Estimates, from a fitted model

# ML-estimated Debye temperature [K]
CsRb3Cr2CdCl12, 187
ErInAs2, 241
CuYSb2 (space group P4/nmm), 225
BaLaHo2CoO7, 380
LaBrGe, 208
MgNb, 345
NdMnAsO0.9F0.1, 286
PdAl2Mn, 416
ScPtC2, 418
ZrTiNbVMo, 293
NbBaS2, 278
Be2Nb, 644
CdTiNi2P2, 377
RbYbTi4 (space group F-43m), 198
Li2NiIn, 299
Ba0.85Ni0.2Ir3.8As12, 301